However they are worded, all statements below give machine-learned estimates of the named method's results, not calculations or measurements. Some random noise has been added.

With exchange and correlation described by ML-estimated HSE06, the binding energy (positive = bound) for neutral defects for the vacancy-Ni pair (V_Ga–Ni_i) in GaP is 4.7 eV.
Estimated dopant segregation energy for one vanadium atom in an interstitial position at the interface of a-HfTiO₄ on Si(001) (remark: an idealized interface; a learned potential made the glass) (ML-estimated r²SCAN): -0.6 eV.
The ML-estimated r2SCAN+rVV10 work of separation (relaxed, with the impurity staying on whichever surface gives the lower energy) for Sn(100) deposited over Cl at a coverage of 0.25 ML on LaOBr(001) (remark: this method failed a lab check: a work of adhesion's change between two substrates) is 0.29 J/m^2.
In ML-estimated HSE06, the pair binding energy (positive means attraction) for neutral pair from neutral constituents associated with a Se–Ge defect pair (Se_Si–Ge_Si) in diamond cubic Si (#227) is 0.20 eV.
Q: What is the ML-estimated r2SCAN+rVV10 relaxed work of adhesion for an interface holding 7.0e14 atoms/cm² of H between Sb(0001) and SrF₂(111) (remark: this method failed a lab check: a work of adhesion's change between two substrates)? A: about 0.4 J/m^2.
The ML-estimated r²SCAN number for the energy of segregation (dopant at the optimal interface site minus dopant in the semiconductor) of the Cu_i defect located at the Ge(001)/LaSi₂ boundary (remark: an idealized interface) is -2.4 eV.
